C11H19NO [P21], H on C's site, in the growth that favours it most by ML-r²SCAN with HSE06 band edges (remark: further charges may be stable) => formation energy with Fermi level in mid gap 1.11 eV
Au8 Ge1 S6 [Pna2_1, no. 33], V_S defect, in the growth limit that most favours this defect by ML-r²SCAN+rVV10 with HSE06 band edges (remark: further charges may be stable) => formation energy with Fermi level in mid gap 1.06 eV